Calculated results with some random noise added

According to approximate HSE06, a complex of the Sr_La substitutional defect and a single Al atom replacing La at nearest-neighbour separation in hexagonal La2O3 has a binding energy for E_F pinned at mid-gap of 0.33 eV.

At the approximate HSE06 level, a complex of the V_Cd defect and the H interstitial at nearest-neighbour separation in zinc-blende CdTe [F-43m] shows a reaction energy gain for v_Cd(0) + H_i(+1) → v_Cd–H_i(+1) of 0.94 eV.

According to approximate HSE06, Al replacing a Si atom paired with an As atom occupying a Si site in alpha-quartz SiO2 [P3221] has a complex binding energy for total charge +1 of 0.7 eV.

According to approximate HSE06, a nitrogen atom occupying a sulfur site next to a vacant sulfur site in 2H-MoS2 [P63/mmc] has an equilibrium binding energy at the valence band's top of 1.56 eV.

According to approximate HSE06, a single N atom replacing O with a single Y atom replacing Sn as its nearest neighbour in romarchite (SnO) (remark: N_O–Y_Sn(0) has rearranged away from the named sites) has a binding energy with pair and constituents neutral of 0.41 eV.

According to approximate HSE06, substitutional N on the O site immediately neighbouring the N-on-O substitution in rutile SnO2 [P42/mnm] has a binding energy of the 0 complex of -0.09 eV.

At the approximate HSE06 level, the Ta_Hf-Zr_Hf pair in m-HfO2 shows a binding energy with the Fermi level at the conduction band's bottom of -0.14 eV.

According to approximate HSE06, the 1NN complex of the Cu_i defect with B on the Si sublattice in diamond cubic Si [Fd-3m] has an energy lowering upon pairing, B_Si(-1) + Cu_i(+1) → B_Si–Cu_i(0) of 0.89 eV.

At the approximate HSE06 level, the S-on-P substitution with an empty P lattice site as its nearest neighbour in zinc-blende InP (remark: the host may rearrange around S_P–v_P(0)) shows a binding energy (positive if they attract) (Fermi level at the conduction band's bottom) of 0.48 eV.

According to approximate HSE06, the O vacancy beside Cl on the O site in monoclinic ZrO2 [P21/c] (remark: Cl_O–v_O(+5) may not be converged; the host may rearrange around Cl_O(+3)) has a binding energy of the complex formed via Cl_O(+3) + v_O(+2) → Cl_O–v_O(+5) of -0.07 eV.

According to approximate HSE06, the H interstitial immediately neighbouring a single Al vacancy in alpha-Al2O3 (remark: the host may rearrange around v_Al–H_i(-4); v_Al–H_i(-4) may not be converged; v_Al can rearrange into a lower defect) has a binding energy associated with v_Al(-3) + H_i(-1) → v_Al–H_i(-4) of -0.6 eV.

At the approximate HSE06 level, P on the N sublattice and one H atom in an interstitial position side by side in wurtzite GaN shows a binding energy (positive if they attract) (P_N(0) + H_i(-1) → P_N–H_i(-1)) of 0.17 eV.

At the approximate HSE06 level, substitutional Ge on the C sublattice paired with an O atom occupying a C site in cubic diamond (C) shows a binding energy (attraction positive) for Ge_C(0) + O_C(-2) → Ge_C–O_C(-2) of 3.07 eV.

According to approximate HSE06, the Mg_Zn-V_Zn complex in InGaZnO4 [P2/m] (an ordered alloy) (remark: the host may rearrange around Mg_Zn–v_Zn(0); the host may rearrange around v_Zn(0)) has a charge-neutral pair binding energy of 0.09 eV.

According to approximate HSE06, P occupying one Si site paired with P on the Si sublattice at nearest-neighbour distance in orthorhombic Si2N2O has a Fermi-level-dependent binding energy at the valence band's top of -0.58 eV.

According to approximate HSE06, the 1NN complex of the Re_W substitutional defect with a vacancy left by a missing Se atom in 2H-WSe2 (remark: the donor level of Re_W is probably too deep) has a binding energy with pair and constituents neutral of 0.81 eV.

According to approximate HSE06, a vacancy of O next to a vacancy of Sr in antiferrodistortive SrTiO3 (remark: sensitive to the host's soft mode; the perfect host can distort, which the reference lacks) has a binding energy (positive if they attract) (v_O(+2) + v_Sr(-2) → v_O–v_Sr(0)) of 0.24 eV.

According to approximate HSE06, C on B's site next to C on N's site in BN [F-43m] has a binding energy (positive if they attract) (Fermi level at the valence band's top) of 0.47 eV.

According to approximate HSE06, the Te_P-H_i complex in zinc-blende GaP (remark: Te_P–H_i(+2) is lower with its parts further apart) has a binding energy for Te_P(+1) + H_i(+1) → Te_P–H_i(+2) of -0.42 eV.

At the approximate HSE06 level, the nearest-neighbour pair of the N_O substitutional defect and a vacant Sc site in bixbyite Sc2O3 shows a reaction energy gain for N_O(+1) + v_Sc(0) → N_O–v_Sc(+1) of 5.01 eV.

According to approximate HSE06, Ga on Al's site next to Hf on Al's site in wurtzite AlN has a pair binding energy for a Fermi level at the conduction band's bottom of 0.18 eV.

At the approximate HSE06 level, N on O's site next to N on O's site in ZrSiO4 [I41/amd] shows a binding energy of the -2 complex of -0.19 eV.

At the approximate HSE06 level, In replacing a Ga atom paired with a H_i interstitial in β-Ga2O3 [C2/m] shows a binding energy (positive if they attract) (In_Ga(0) + H_i(+1) → In_Ga–H_i(+1)) of -0.05 eV.

At the approximate HSE06 level, Si on B's site next to Si on B's site in cubic BAs [F-43m] shows a fixed-charge binding energy (q = 0) of 0.56 eV.

According to approximate HSE06, the first-neighbour pair formed by one C atom in place of a host O atom and a single C atom replacing O in HfZrO4 [Pc] (an ordered alloy) (remark: a level of C_O–C_O may be missing) has a neutral binding energy of 4.65 eV.

At the approximate HSE06 level, the V_O-H_i pair in cuprite (Cu2O) (remark: the atom fills the vacancy) shows a defect-pair binding energy for v_O(0) + H_i(+1) → v_O–H_i(+1) of 0.84 eV.

At the approximate HSE06 level, a Li_i interstitial beside Ga at a Ge site in diamond-cubic Ge [Fd-3m] shows a binding energy associated with Ga_Ge(-1) + Li_i(+1) → Ga_Ge–Li_i(0) of 0.63 eV.

At the approximate HSE06 level, the O-on-F substitution immediately neighbouring an empty Ca lattice site in fluorite CaF2 (remark: O_F–v_Ca can rearrange into a lower defect; the host may rearrange around O_F(+1); the host may rearrange around v_Ca(+1); a lower state of v_Ca(+1) may be missing) shows an energy released by the reaction O_F(+1) + v_Ca(+1) → O_F–v_Ca(+2) of 2.13 eV.

According to approximate HSE06, silicon at an indium site beside sulfur in place of one arsenic atom in CuAu-I ordered InGaAs2 [P-4m2] (an ordered alloy) has a stabilization energy of the pair in S_As(+1) + Si_In(+1) → S_As–Si_In(+2) of -0.94 eV.

According to approximate HSE06, the Hf_In-N_O pair in bixbyite In2O3 (remark: Hf_In–N_O(+5) has rearranged away from the named sites; Hf_In–N_O(+5) may not be converged) has a binding energy (positive if they attract) (Hf_In(+1) + N_O(+4) → Hf_In–N_O(+5)) of -0.89 eV.

According to approximate HSE06, In on the Zn sublattice paired with a vacancy left by a missing O atom at nearest-neighbour distance in wurtzite ZnO has a pair binding energy (In_Zn(+1) + v_O(0) → In_Zn–v_O(+1)) of 1.13 eV.

At the approximate HSE06 level, one F atom in an interstitial position and a single Ti atom replacing Si on neighbouring sites in 4H-SiC shows a Fermi-level-dependent binding energy at the conduction band's bottom of 0.69 eV.